Estimated by a model fitted to DFT

Calculations on Im-3m W(111) on Pmmn Cu3Al(100) with ML-predicted r2SCAN+rVV10 yield a work of interfacial separation of 3.81 J/m2.

Calculations on I4/mcm Nb5Si3(100) on P4/mmm FePt(001) with ML-predicted r2SCAN+rVV10 yield a work of interfacial separation of 4.62 J/m2.

Calculations on P63/mmc Be(0001) on Pn-3m Cu2O(111) with ML-predicted r2SCAN+rVV10 (remark: this method failed a lab check: work of separation) yield a work of interfacial separation of 2.91 J/m2.

Calculations on Ni3S2(01-12) grown on YPd3(100) with ML-predicted r2SCAN+rVV10 yield a work of interfacial separation of 2.85 J/m2.

Calculations on CoAl(110) grown on ferroelectric orthorhombic HfO2(110) with ML-predicted r2SCAN+rVV10 (remark: this method failed a lab check: work of separation) yield a work of interfacial separation of 1.94 J/m2.

With ML-predicted r2SCAN+rVV10, we obtain for Nb3B2(100) grown on BaAg2(011) a work of interfacial separation of 2 J/m2.

With ML-predicted r2SCAN+rVV10, we obtain for C2/c Cu6Sn5(001) on Pm-3m LaMg(110) a work of interfacial separation of 2.21 J/m2.

Calculations on Cu(111) grown on Nb3B2(110) with ML-predicted r2SCAN+rVV10 yield a work of interfacial separation of 3.72 J/m2.

With ML-predicted r2SCAN+rVV10, we obtain for P42/mnm IrO2(100) on P21/c MoO2(010) a work of interfacial separation of 1.17 J/m2.

With ML-predicted r2SCAN+rVV10, we obtain for Sr(111) on Li-ended LiAlO2(101) (γ-LiAlO2 structure) (remark: this method failed a lab check: a work of adhesion's change between two substrates) a work of separation (WoS) of 0.57 J/m2.

With ML-predicted r2SCAN+rVV10, we obtain for AuSn(10-10) grown on NiTe2(0001) a work of interfacial separation of 0.71 J/m2.

Calculations on the Rh(111)/molybdenum disilicide-structured MoSi2(101) interface with ML-predicted r2SCAN+rVV10 (remark: this method has passed no lab check, and failed one on pairs that react) yield a work of separation (WoS) of 4.68 J/m2.

With ML-predicted r2SCAN+rVV10, we obtain for Ag2BaGeS4(001) grown on ZnAl2S4(100) a work of interfacial separation of 0.95 J/m2.

With ML-predicted r2SCAN+rVV10, we obtain for TaS2(0001) grown on AlGaAs2(001) [zincblende (100)] (remark: this method failed a lab check: work of separation) a work of interfacial separation of 0.48 J/m2.

Calculations on Ta(100) grown on CoPt(101) with ML-predicted r2SCAN+rVV10 yield a work of interfacial separation of 4.72 J/m2.

With ML-predicted r2SCAN+rVV10, we obtain for Ti5Si3(10-11) grown on Sr3GaN3(10-11) (remark: this method failed a lab check: work of separation) a work of interfacial separation of 2.51 J/m2.

With ML-predicted r2SCAN+rVV10, we obtain for I4/mcm Mo5Si3(100) on Pm-3m MgAg(110) a work of interfacial separation of 2.68 J/m2.

With ML-predicted r2SCAN+rVV10, we obtain for the Tl(0001)/zircon-structured HfSiO4(100) interface (remark: this method failed a lab check: a work of adhesion's change between two substrates) a work of separation (WoS) of 0.49 J/m2.

Calculations on FeNi3(100) grown on LaOCl(001) with ML-predicted r2SCAN+rVV10 (remark: this method failed a lab check: work of separation) yield a work of interfacial separation of 0.82 J/m2.

With ML-predicted r2SCAN+rVV10, we obtain for In(110) grown on Zr2Si(001) a work of interfacial separation of 2.63 J/m2.

With ML-predicted r2SCAN+rVV10, we obtain for HfRu(111) grown on Cu3Al(100) a work of interfacial separation of 3.79 J/m2.

With ML-predicted r2SCAN+rVV10, we obtain for I41/amd ScVO4(100) on P-421m BaS3(100) a work of interfacial separation of 0.52 J/m2.

Calculations on PrCd(111) grown on Ir(100) with ML-predicted r2SCAN+rVV10 yield a work of interfacial separation of 4.16 J/m2.

With ML-predicted r2SCAN+rVV10, we obtain for I-42d CuInS2(101) on I-42d CuGaS2(103) a work of interfacial separation of 1.06 J/m2.

Calculations on P6/mmm YSi2(11-20) on Im-3m Ta(111) with ML-predicted r2SCAN+rVV10 yield a work of interfacial separation of 3.35 J/m2.

With ML-predicted r2SCAN+rVV10, we obtain for NdBO3(100) grown on CaO(100) a work of interfacial separation of 0.85 J/m2.

Calculations on YN(100) grown on CaTe(100) with ML-predicted r2SCAN+rVV10 yield a work of interfacial separation of 0.49 J/m2.

Calculations on I4/mmm Pa(110) on P63/mmc ScTe(10-10) with ML-predicted r2SCAN+rVV10 yield a work of interfacial separation of 1.64 J/m2.

Calculations on TiIr3(110) grown on HfGe2(010) with ML-predicted r2SCAN+rVV10 yield a work of interfacial separation of 5.16 J/m2.

Calculations on Pnma Pt2Ge3(100) on I-42d AgGaTe2(101) with ML-predicted r2SCAN+rVV10 (remark: this method failed a lab check: work of separation) yield a work of interfacial separation of 1.43 J/m2.

With ML-predicted r2SCAN+rVV10, we obtain for Te2O5(001) grown on SrSb2O6(10-11) a work of interfacial separation of 0.94 J/m2.

With ML-predicted r2SCAN+rVV10, we obtain for Cmcm Hf3AlN(001) on P63/mmc MoSe2(0001) (remark: this method failed a lab check: work of separation) a work of interfacial separation of 1.32 J/m2.